Estimated by a model fitted to DFT

Within surrogate r2SCAN+rVV10, TbMg (110) deposited on CaZnF4 (001) (remark: this method failed a lab check: work of separation) is found to have a work of separation of 2.16 J/m².
I4/mmm WSi2(110) on Cmcm NiB(110) was studied in surrogate r2SCAN+rVV10, where its work of separation equals 4.08 J/m².